Estimates, from a fitted model

Columns: ML-estimated energy of formation [eV atom⁻¹]; ML-estimated volume per atom [Å³]; ML-estimated Debye temperature [K]
PrOF, -4.2 15.18 380
Zn6CO8 (Fm-3m), -1.7 10.71 420
Zn11Eu, -0.23 16.32 320
Ag2HfF6 (P21/c), -2.7 13.84 200
ZnInPt2, -0.58 15.69 240
Ca5La3BrO9, -3.4 16.56 400
Mn3In2Ge3Te12, -0.33 30.6 170
AlI, -0.49 32.6 170